Output of a DFT surrogate for possibly hypothetical materials (not first-principles results):

formula	functional	remark	separation work [J/m²]
Zn(0001) on YTaO4(010) (M′-fergusonite structure)	ML-r²SCAN+rVV10	this method failed a lab check	0.42
Tl(0001) on In2O3(0001) (corundum structure)	ML-r²SCAN+rVV10	this method failed a lab check	1.05
film of Re(0001) on Ga<sub>2</sub>O<sub>3</sub>(010) (β-gallia structure)	ML-r²SCAN+rVV10	this method failed a lab check	2.47
film of Nb(110) on PtSi(111) (MnP structure)	ML-r²SCAN+rVV10	this method failed a lab check	3.96
Ni(111) on BiOCl(001) (matlockite structure)	ML-r²SCAN+rVV10	this method failed a lab check	0.52
film of In(101) on Si-ended Mo<sub>3</sub>Si(110) (A15 structure)	ML-r²SCAN+rVV10	this method failed a lab check	1.88
film of Re(0001) on ThO<sub>2</sub>(111) (fluorite structure)	ML-r²SCAN+rVV10	this method failed a lab check	1.34
film of In(101) on Ti<sub>2</sub>N(101) (anti-rutile structure)	ML-r²SCAN+rVV10	this method failed a lab check	2.33
film of CuAu(101) on NiSi(111) (MnP structure)	ML-r²SCAN+rVV10	this method failed a lab check	2.65
film of Zn(0001) on WC-ended W<sub>2</sub>C(110) (ζ-Fe2N structure)	ML-r²SCAN+rVV10	this method failed a lab check	2.66
CuAu(101) on Ta-ended TaB2(0001) (aluminium diboride structure)	ML-r²SCAN+rVV10	this method failed a lab check	4.14
film of Cr(110) on PtSi(210) (MnP structure)	ML-r²SCAN+rVV10	this method failed a lab check	3.50